ML-r2SCAN, quasi-harmonic to first order gives V3Zr3AuSi in Ia-3 an α<sub>V</sub>/3 at 300 K (r2SCAN) of 9 ppm/K.

ML-HSE06 with spin–orbit coupling predicts that the interface of In<sub>0.5</sub>Ga<sub>0.5</sub>As<sub>0.9375</sub>Sb<sub>0.0625</sub> with GaSb on a (001) InAs substrate (remark: this method failed a lab check) has a ΔE<sub>c</sub> (second layer relative to the first layer) of 0.8 eV.

ML-r2SCAN with HSE06's shift predicts that amorphous hafnium boron tantalum oxide (B/(Hf+B+Ta) = 0.3, Ta/(Hf+B+Ta) = 0.3) (remark: a learned potential made the glass; this method failed a lab check) has an estimated Tauc band gap of 5.0 eV.

ML-r2SCAN gives a neutral W vacancy in YAgW2O8 in P-1 (W-rich) a formation energy of 11.7 eV.

ML-r2SCAN gives the (001) surface of AgCu2PS4 in I-42m (from the bulk band edges) an IP of 5.0 eV.

ML-r2SCAN+rVV10 predicts that BaCoO<sub>3</sub> in P6<sub>3</sub>/mmc has an incompressibility of 110 GPa.

ML-r2SCAN+rVV10 predicts that amorphous calcium silicon phosphorus oxide (Si/(Ca+Si+P) = 0.38, P/(Ca+Si+P) = 0.19) (remark: a learned potential made the glass) has a tensile modulus of 64 GPa.

ML-r2SCAN gives Ti3V2Se3F26 in Cmc21 (at 300 K) a lattice contribution to thermal conductivity in the isotopically pure limit of 0.9 W/mK.

ML-HSE06 gives Ni on Li's site in Li4Zn4Te3S3 in Ama2 (remark: further charges may be stable) a (1+/0) thermodynamic transition level above the valence band edge of 1.0 eV.

an ML model of a learned potential gives a-Te-As-S-Si (29 at.% As, 11 at.% S and 10 at.% Si, balance Te) a mass density ρ<sub>m</sub> of 4.7 g/cm3.

ML-r2SCAN gives ZnTi4N2 in Cmcm a ΔH<sub>f</sub> of -1.3 eV per atom.

ML-r2SCAN+rVV10 with HSE06 band edges gives a PbS(100) (Fm-3m)/KTbS<sub>2</sub>(10-14) (R-3m) junction (remark: 4f levels left out) a ΔE<sub>v</sub> (film relative to the substrate) of 1.4 eV.

ML-r2SCANh predicts that LiNb<sub>3</sub>O<sub>5</sub>Cl<sub>6</sub> in C2/c (remark: without LO-TO splitting) has an ω<sub>max</sub>(Γ) of 912 cm-1.

ML-r2SCAN+rVV10 gives B<sub>4</sub>Sb<sub>3</sub>PH<sub>4</sub>Cl<sub>12</sub> in Pbcm an electron effective mass of 1.5 m_0.

ML-r2SCAN gives a neutral Ba vacancy in Ba7PbTa32O88 in P312 (Ba-rich) a formation energy of 10.1 eV.

ML-r2SCAN gives Zr<sub>2</sub>In<sub>2</sub>Se in P-3m1 an electron-phonon resistivity at 300 K of 41 uOhm cm.